amorphous Zr57Hf18Ba16Sc9 oxide
functional: ML-r2SCAN
remark: a learned potential made the glass
static dielectric constant: 20.1

amorphous Te59Ge21Ti20 oxide
functional: ML-r2SCAN
remark: a learned potential made the glass
static dielectric constant: 18.5

amorphous B57Ti31Si12 oxide
functional: ML-r2SCAN
remark: a learned potential made the glass
static dielectric constant: 7.34

a-SiMgON (25.5 at.% Si, 18.5 at.% Mg, 29.1 at.% O and 26.9 at.% N)
functional: ML-r2SCAN
remark: a learned potential made the glass
static dielectric constant: 8.8

a-SiCaLaON (26.1 at.% Si, 8.6 at.% Ca, 8.1 at.% La, 25.7 at.% O and 31.5 at.% N)
functional: ML-r2SCAN
remark: a learned potential made the glass
static dielectric constant: 13.1

a-GeZrBON (25.9 at.% Ge, 5.5 at.% Zr, 3.1 at.% B, 61.6 at.% O and 3.9 at.% N)
functional: ML-r2SCAN
remark: a learned potential made the glass
static dielectric constant: 7.9

amorphous indium yttrium germanium oxide (Y/(In+Y+Ge) = 0.24, Ge/(In+Y+Ge) = 0.06)
functional: ML-r2SCAN
remark: a learned potential made the glass
static dielectric constant: 16.4

a-Te-S-Ge-Si (27 at.% S, 15 at.% Ge and 7 at.% Si, balance Te)
functional: ML-r2SCAN
remark: a learned potential made the glass
static dielectric constant: 15.4

amorphous hafnium magnesium oxide (Hf₀.₈₃Mg₀.₁₇O₁.₈₃)
functional: ML-r2SCAN
remark: a learned potential made the glass
static dielectric constant: 18.3

a-Te-As-Se (42 at.% As and 15 at.% Se, balance Te)
functional: ML-r2SCAN
remark: a learned potential made the glass
static dielectric constant: 21.4

a-B:H (8 at.% H, 2.230 g/cc)
functional: ML-r2SCAN
remark: a learned potential made the glass
static dielectric constant: 15.9

amorphous tantalum aluminum oxide (Ta₀.₉₂Al₀.₀₈O₂.₄₂)
functional: ML-r2SCAN
remark: a learned potential made the glass
static dielectric constant: 17.4